Students should remember that Sr0.02Yb0.98 has an ML-estimated modulus of rigidity of 11 GPa. Students should remember that Ta4WNi2O14 has an ML-estimated static dielectric constant of 26.0. Students should remember that BPt3 has an ML-estimated Debye temperature of 221 K. Students should remember that Mg2ScTaO6 has an ML-estimated thermal conductivity of 4.77 W m⁻¹ K⁻¹. Students should remember that Ag2Sn0.2Ge0.8S3 has an ML-estimated thermal conductivity of 0.396 W m⁻¹ K⁻¹. Students should remember that NbB12 has an ML-estimated elastic constant C11 of 541 GPa. Students should remember that Nd2CaSnO6 has an ML-estimated static dielectric constant of 17.1. Students should remember that Eu3Ge2Cl14 has an ML-estimated elastic stiffness constant C44 of 7.4 GPa.